{"compound": "AsTeO4Br", "space_group": "P21", "method": "ML-r2SCAN+rVV10 shifted to the HSE06 gap", "birefringence at 589 nm": 0.185}